Machine-learning estimates, not calculations

Q: What does estimated r²SCAN+rVV10 give for YAg(110) on zinc metatitanate (0001) (remark: this method failed a lab check: work of separation)?
A: The work of separation is 2.43 J/m².

Task: estimate the estimated r²SCAN+rVV10 result for AuZn(111) on magnesium(0001).
Answer: work of separation 2.29 J/m²

Task: estimate the estimated r²SCAN+rVV10 result for the iridium(111)/rhenium diboride (11−20) interface (remark: this method has passed no lab check, and failed one on pairs that react).
Answer: work of separation 5.28 J/m²

Task: estimate the estimated r²SCAN+rVV10 result for V3Sb(110) on tungsten carbide (11-20).
Answer: work of separation 6.07 J/m²

Task: estimate the estimated r²SCAN+rVV10 result for zirconium dodecaboride (100) on Y2BiO2(101).
Answer: work of separation 1.81 J/m²

Q: What does estimated r²SCAN+rVV10 give for MnIr(101) on HgCdTe2(100) [zincblende (110)] (remark: this method failed a lab check: work of separation)?
A: The work of separation is 1.62 J/m².

Task: estimate the estimated r²SCAN+rVV10 result for Fm-3m YSe(100) on I-42m Cu2ZnGeSe4(001) (remark: this method failed a lab check: work of separation).
Answer: work of separation 1.02 J/m²

Task: estimate the estimated r²SCAN+rVV10 result for ScPtSb(110) on Bi2In4S9(001).
Answer: work of separation 1.31 J/m²

Q: What does estimated r²SCAN+rVV10 give for Pm(0001) on PmPo(100)?
A: The work of separation is 1.7 J/m².

Task: estimate the estimated r²SCAN+rVV10 result for niobium carbide (100) on barium hexafluorotitanate (11-20) (remark: this method failed a lab check: work of separation).
Answer: work of separation 0.61 J/m²

Q: What does estimated r²SCAN+rVV10 give for indium fluoride (10-14) on Sc4C3(100)?
A: The work of separation is 3.28 J/m².

Task: estimate the estimated r²SCAN+rVV10 result for platinum(111) on ditellurium pentoxide (001) (remark: this method failed a lab check: work of separation).
Answer: work of separation 1.16 J/m²

Task: estimate the estimated r²SCAN+rVV10 result for ruthenium(10-10) on CuAu3(100).
Answer: work of separation 3.93 J/m²

Task: estimate the estimated r²SCAN+rVV10 result for Co2FeAl(110) on PrPt2(100).
Answer: work of separation 3.39 J/m²

Task: estimate the estimated r²SCAN+rVV10 result for ZrNi3(0001) on ruthenium dioxide (101).
Answer: work of separation 3.62 J/m²

Q: What does estimated r²SCAN+rVV10 give for P-31m CdAs2O6(10-10) on F-43m BAs(100)?
A: The work of separation is 2.85 J/m².